A fitted model's guesses for possibly hypothetical materials (not calculations):

Compound; Theory; Remark; ε(0)
amorphous indium tin zinc oxide (Sn/(In+Sn+Zn) = 0.16, Zn/(In+Sn+Zn) = 0.15); ML-r2SCAN; a learned potential made the glass; 15.8
a-Hf0.73Ge0.2Al0.07O1.96; ML-r2SCAN; a learned potential made the glass; 15.7
a-SiZrOx (Si:Zr = 72:28); ML-r2SCAN; a learned potential made the glass; 6.49
amorphous strontium aluminum yttrium zirconium oxynitride (Sr0.42Al0.29Y0.19Zr0.1O0.816N0.35); ML-r2SCAN; a learned potential made the glass; 14.9
a-Ca0.68Al0.23Y0.09O1.16; ML-r2SCAN; a learned potential made the glass; 13.0
a-Se0.76In0.24; ML-r2SCAN; a learned potential made the glass; 16.3
a-Si0.66Zn0.29Ti0.05O1.71; ML-r2SCAN; a learned potential made the glass; 5.89
a-Al0.59Si0.36B0.05O1.68; ML-r2SCAN; a learned potential made the glass; 6.26
amorphous Si83Mg17 oxide; ML-r2SCAN; a learned potential made the glass; 4.66
amorphous Ge40Si24Ti20Fe16 oxide; ML-r2SCAN; a learned potential made the glass; 7.6
a-Te0.67La0.29K0.04O1.79; ML-r2SCAN; a learned potential made the glass; 17.5
a-Se0.53S0.37Ga0.1; ML-r2SCAN; a learned potential made the glass; 8.0